Q: What does ML-HSE06 give for ZnNiPdO4 (Imma, #74)?
A: The estimated VBM–CBM gap is 1.31 eV.

Q: What does ML-r2SCAN give for B32Co64W4 amorphous alloy (remark: a learned potential made the glass; the modulus is about 15% above a fully relaxed glass's)?
A: The elastic modulus (E) is 215 GPa.

Q: What does ML-r2SCAN give for Ti in dilute solid solution in zirconium (P6_3/mmc, #194)?
A: The heat of solution with respect to the pure elemental solute is 0.26 eV.

Q: What does ML-r2SCAN give for MgIrTaO6 (P42nm)?
A: The m_e* is 5.7 mₑ.

Task: estimate the ML-r²SCAN with HSE06 band edges result for chlorine substituting for oxygen (ClO) in Ba2P2TeO9 (P-1, #2) (at the defect's most favorable μ limit) (remark: further charges may be stable).
Answer: formation energy with the Fermi level at midgap 1.87 eV

Task: estimate the ML-r2SCAN result for Mo7C2 (P-3m1).
Answer: estimated VBM–CBM gap 0.00 eV

Task: estimate the ML-HSE06 result for boron substituting for carbon (BC) in NaLu(CO3)2 (C2/c, #15) (remark: further charges may be stable).
Answer: (1+/0) donor level above the valence band 0.77 eV

Q: What does ML-r2SCAN give for a CoFe/amorphous zirconia stack (remark: a learned potential made the glass; this method failed a lab check)?
A: The effective workfunction Φ_eff is 4.31 eV.

Task: estimate the ML-r²SCAN+rVV10 result for a (101)-oriented La2URu2 surface (C2/c, #15).
Answer: workfunction 3.10 eV

Task: estimate the ML-r²SCAN+rVV10 result for a-SiO2-BaO-B2O3 (31.6 mol% BaO and 5.3 mol% B2O3, balance SiO2) (remark: a learned potential made the glass).
Answer: formation energy -3.06 eV/atom

Task: estimate the ML-r2SCAN result for a (011)-oriented In3B4 surface (P-1, #2).
Answer: γ_surf 0.55 J/m^2

Q: What does ML-r²SCAN with HSE06 band edges give for osmium deposited on 6H-SiC(0001) (remark: this method failed a lab check)?
A: The electron injection barrier is 1.89 eV.

Q: What does ML-HSE06 with spin–orbit coupling give for the junction between indium arsenide and AlAs1−xSbx (x = 0.3125) (substrate: InAs(001)) (remark: this method failed a lab check)?
A: The band offset CBM(AlAs0.6875Sb0.3125) − CBM(InAs) is 0.95 eV.

Task: estimate the ML model of a learned potential result for a-Ge18S63Sb19.
Answer: density 3.23 g/cm³

Task: estimate the ML-r2SCAN result for BH7C6SN2O7 (P2_1/c, #14).
Answer: hole effective mass m_h* 10.8 mₑ

Task: estimate the ML-r²SCAN+D3 result for amorphous Ge36Ga15Se49 (remark: a learned potential made the glass).
Answer: estimated energy gap excluding band tails 1.55 eV

Task: estimate the ML-r²SCAN+rVV10 result for hexagonal thulium(0001) with an orthorhombic nickel diantimonide (101) overlayer (remark: this method failed a lab check).
Answer: ideal work of separation 2.87 J/m^2

Q: What does ML-r²SCAN+rVV10 with HSE06 band edges give for P-3m1 Nd2O2S(01-11) on F-43m GaAs(110) (remark: 4f levels left out)?
A: The band offset VBM(Nd2O2S) − VBM(GaAs) is -1.82 eV.

Q: What does ML-HSE06 give for a (101)-oriented silicon diphosphide surface (Pnma, #62) (from the bulk band edges)?
A: The ionization energy is 5.88 eV.

Q: What does an ML model of a learned potential give for amorphous Sn13Te87?
A: The density is 5.98 g/cm³.

Task: estimate the ML-r2SCAN result for a neutral oxygen monovacancy (VO) in CsLa3Cr2Ru2O12 (Pmc2_1, #26) (O-rich conditions).
Answer: formation energy 3.84 eV

Q: What does ML-r²SCAN and r²SCAN+rVV10 give for BiCrBPTe6 (P1, #1)?
A: The high-frequency dielectric constant ε_∞ is 15.3.

Task: estimate the ML-r2SCAN result for LaYZnRh2 (C2/c, #15).
Answer: bulk modulus B 91 GPa

Q: What does ML-HSE06 with spin–orbit coupling give for the junction between ZnxMg1−xS (x = 0.3125) and In0.4375Al0.125Ga0.4375As0.9375P0.0625 (substrate: Zn0.25Mg0.75S(110)) (remark: this method failed a lab check)?
A: The band offset CBM(In0.4375Al0.125Ga0.4375As0.9375P0.0625) − CBM(Zn0.3125Mg0.6875S) is -0.53 eV.

Q: What does ML-r²SCAN+rVV10 with HSE06 band edges give for the tin(101)/monolayer WSi2N4 contact (remark: this method failed a lab check)?
A: The electron injection barrier is 1.09 eV.

Q: What does ML-r²SCAN with hybrid band edges give for the gallium nitride–amorphous La0.8Sm0.2O1.5 interface (remark: a learned potential made the glass; this method failed a lab check; 4f levels left out)?
A: The ΔE_c (barrier for electrons) is 1.61 eV.

Q: What does ML-r²SCAN with HSE06 band edges give for nickel monophosphide deposited on boron phosphide (110) (remark: this method failed a lab check)?
A: The electron injection barrier is 1.26 eV.

Q: What does ML-r²SCAN+rVV10 give for KNaTa2O6 (R3, #146)?
A: The formation energy from the elements is -2.92 eV/atom.

Q: What does ML-r2SCAN give for a (001)-oriented Sc5Zr2TiN8 surface (I4mm, #107)?
A: The γ_surf is 1.39 J/m^2.

Task: estimate the ML-r2SCAN result for TaSn on amorphous HfO2 (remark: a learned potential made the glass; this method failed a lab check).
Answer: effective workfunction Φ_eff 4.36 eV

Task: estimate the ML-HSE06 result for N7H5IO3 (P-1, #2).
Answer: estimated VBM–CBM gap 3.31 eV

Q: What does ML-r2SCAN give for the Sn–Pd antisite pair in PdSn (P6_3/mmc, #194) (charge: 0)?
A: The swap energy ΔE_swap for two nearby atoms is 2.35 eV.